Surrogate-model predictions

FeSn(0001) (P6/mmm)/Mo(110) (Im-3m) junction; surrogate r²SCAN+rVV10; work of separation 4.54 J/m²
Fm-3m TbAs(100) on Fddd TiSi2(010); surrogate r²SCAN+rVV10; work of separation 1.36 J/m²
HoRh(110) (Pm-3m)/Hf3Te2(001) (I4/mmm) junction; surrogate r²SCAN+rVV10; work of separation 1.13 J/m²
TaAs2(20-1) (C2/m)/ThIr5(10-10) (P6/mmm) junction; surrogate r²SCAN+rVV10; work of separation 3.29 J/m²
Cr5B3(101) (I4/mcm)/Mo2B(001) (I4/mcm) junction; surrogate r²SCAN+rVV10; work of separation 6.24 J/m²
Bi4Se3(0001) (R-3m)/ZnTiO3(0001) (R-3) junction; surrogate r²SCAN+rVV10 (remark: this method failed a lab check: work of separation); work of separation 0.49 J/m²
Pb(111) bonded to Mo-ended Mo2B(001) (CuAl2 structure); surrogate r²SCAN+rVV10 (remark: this method has passed no lab check, and failed one on pairs that react); work of separation 2.53 J/m²
NdHg(111) (Pm-3m)/CrBr3(0001) (R-3) junction; surrogate r²SCAN+rVV10 (remark: this method failed a lab check: work of separation); work of separation 0.97 J/m²
P-3m1 HfTe2(0001) on P2/c ZnWO4(110); surrogate r²SCAN+rVV10 (remark: this method failed a lab check: work of separation); work of separation 0.38 J/m²
C2/m NbAs2(001) on I4/mmm La2O2Te(101); surrogate r²SCAN+rVV10 (remark: this method failed a lab check: work of separation); work of separation 0.86 J/m²
AgBr(100) (Fm-3m)/MgSb2O6(100) (P42/mnm) junction; surrogate r²SCAN+rVV10; work of separation 0.5 J/m²
MnPd(101) (P4/mmm)/Pt3Si(10-1) (C2/m) junction; surrogate r²SCAN+rVV10; work of separation 3.45 J/m²